Surrogate-model predictions

Crystal	Theory	Work of separation W$_{sep}$ [J m-2]
orthorhombic IrSi(010)/hexagonal Mo$_{2}$GaC(0001) junction	ML-estimated r²SCAN+rVV10	4.99